# Estimates from a network trained on simulations (not calculations)

Nb$_2$H$_3$ in R-3c; ML-r2SCAN; modulus of rigidity 63 GPa
Ba$_6$Cs$_2$O in Fm-3m; ML-r2SCAN; modulus of rigidity 4.33 GPa
LaY$_{10}$Sc$_7$Te$_2$ in R-3m; ML-r2SCAN; modulus of rigidity 28.2 GPa
MnFe3Ir2Pd10 in Pmn21; ML-r2SCAN; modulus of rigidity 68 GPa
Ca$_2$Be$_2$AgAs$_3$ in Cmcm; ML-r2SCAN; modulus of rigidity 39.5 GPa
AgMnS$_2$ in P6$_3$/mmc; ML-r2SCAN+rVV10; modulus of rigidity 15.0 GPa
AuYPtAs in F-43m; ML-r2SCAN; modulus of rigidity 15.4 GPa
Ba2Mn2Al in C2/c; ML-r2SCAN; modulus of rigidity 14.6 GPa
Ba6Cu5O9F2 in Pn-3; ML-r2SCAN; modulus of rigidity 30.0 GPa
Hf$_3$Zr$_8$Pt$_3$N$_{10}$ in C2/m; ML-r2SCAN; modulus of rigidity 110 GPa
MgSc10O16 in Pnnm; ML-r2SCAN; modulus of rigidity 83 GPa
GeO in R-3m; ML-r2SCAN+U; modulus of rigidity 27.1 GPa